Surrogate-model predictions

[ML-predicted HSE06] Si2N2O (Cmc21), nearest-neighbour pair of Ta at a site normally held by Si and one S atom in place of a host O atom (remark: shallow levels aren't counted): +2/+1 level below the conduction band minimum = 6.42 eV
[ML-HSE06] zinc-blende GaAs (F-43m), S_As substitution beside bromine replacing an arsenic atom (remark: shallow levels aren't counted): transition level below conduction band (+3/+1) = 0.63 eV
[surrogate HSE06] monoclinic HfO2 (P21/c), nickel interstitial beside interstitial nitrogen (remark: shallow levels aren't counted): depth of the +1/0 level below the CBM = 3.13 eV
[ML-estimated HSE06] β-Si3N4, Be_Si-Si_N complex (remark: shallow levels aren't counted): transition level below conduction band (0/-1) = 3.08 eV
[ML-estimated HSE06] α-quartz SiO2 (P3221), nearest-neighbour pair of an extra F atom between lattice sites and a vacancy left by a missing Si atom (remark: shallow levels aren't counted): distance of the 0/-1 level below the conduction band = 5.19 eV
[ML-HSE06] monoclinic ZrO2, Ba_Zr-Cl_O complex (remark: shallow levels aren't counted): energy of the +4/+3 transition below the conduction band bottom = 5.02 eV